Estimated by a model fitted to DFT

crystal & functional & remark & result \\
\hline
Ce (111) in contact with Sr-terminated SrSnO$_{3}$ (010) & ML-predicted r2SCAN+rVV10 & this method failed a lab check: a work of adhesion's change between two substrates & interface separation energy 1.54 J/m2 \\
CoB (001) on top of CaCl$_{2}$ (010) & ML-predicted r2SCAN+rVV10 & this method failed a lab check: work of separation & work of separation per unit area 0.64 J/m2 \\
Pm-3m CsBr(100) on Pnnm OsP2(101) & ML-predicted r2SCAN+rVV10 & - & work of separation per unit area 0.46 J/m2 \\
Pm-3m HoHg(110) on Fd-3m Ca2Ta2O7(110) & ML-predicted r2SCAN+rVV10 & this method failed a lab check: work of separation & work of separation per unit area 1.52 J/m2 \\
Re(0001) on PtSi(111) (MnP structure) & ML-predicted r2SCAN+rVV10 & this method has passed no lab check, and failed one on pairs that react & interface separation energy 3.51 J/m2 \\
F-43m BN(100) on Pm-3m SrZrO3(100) & ML-predicted r2SCAN+rVV10 & - & work of separation per unit area 2.85 J/m2 \\
PdAs$_{2}$ (110) on top of CaZrO$_{3}$ (010) & ML-predicted r2SCAN+rVV10 & this method failed a lab check: work of separation & work of separation per unit area 0.74 J/m2 \\
VNi$_{3}$ (001) on top of ScTaO$_{4}$ (11$\bar{1}$) & ML-predicted r2SCAN+rVV10 & this method failed a lab check: work of separation & work of separation per unit area 2.13 J/m2 \\
LaCuO$_{3}$ (11$\bar{2}$0) on top of V$_{5}$Si$_{3}$ (110) & ML-predicted r2SCAN+rVV10 & - & work of separation per unit area 4.81 J/m2 \\
P42/mnm GeO2(100) on P2/c LuTaO4(010) & ML-predicted r2SCAN+rVV10 & - & work of separation per unit area 0.32 J/m2 \\
Pm-3m NiAl(110) on P4/nmm NdOCl(001) & ML-predicted r2SCAN+rVV10 & this method failed a lab check: work of separation & work of separation per unit area 0.26 J/m2 \\
NdAlO$_{3}$ (11$\bar{2}$0) on top of Te (10$\bar{1}$0) & ML-predicted r2SCAN+rVV10 & - & work of separation per unit area 0.45 J/m2 \\